EuTiTaO$_{6}$ [P3, no. 143] / ML-GW (G₀W₀@r2SCAN) / predicted electronic band gap: 2.92 eV
C$_{12}$H$_{8}$Br$_{2}$MnN$_{4}$ [Pnnm, no. 58] / ML-hybrid DFT (HSE06) / predicted electronic band gap: 2.69 eV
CsSmZnTe$_{3}$ [Cmcm, no. 63] / ML-DD-r2SCANH with spin-orbit coupling (remark: 4f levels left out) / predicted electronic band gap: 2.28 eV
K$_{2}$SrNpSe$_{4}$ [P2/m, no. 10] / ML-hybrid DFT (HSE06) / predicted electronic band gap: 1.94 eV
Y$_{3}$Sc(OH)$_{12}$ [Pm, no. 6] / ML-hybrid DFT (HSE06) / predicted electronic band gap: 5.78 eV
MgAl$_{2}$TiN$_{4}$ [Pc, no. 7] / ML-DD-r2SCANH with spin-orbit coupling / predicted electronic band gap: 5.12 eV
Na$_{2}$BaBeI$_{6}$ [Pnma, no. 62] / ML-hybrid DFT (HSE06) / predicted electronic band gap: 4.60 eV
RaSrInGeSbO$_{8}$ [P-1, no. 2] / ML-hybrid DFT (HSE06) / predicted electronic band gap: 3.73 eV
Mg$_{2}$InCoO$_{6}$ [P321, no. 150] / ML-hybrid DFT (HSE06) / predicted electronic band gap: 1.90 eV
Sc$_{6}$PdSe$_{5}$ [C2/m, no. 12] / ML-hybrid DFT (HSE06) / predicted electronic band gap: 0.00 eV
ZnIn$_{2}$SiAs$_{4}$ [I-42m, no. 121] / ML-hybrid DFT (HSE06) / predicted electronic band gap: 1.16 eV
Na$_{3}$MnCr$_{2}$NiO$_{4}$F$_{8}$ [C2/c, no. 15] / ML-hybrid DFT (HSE06) / predicted electronic band gap: 2.68 eV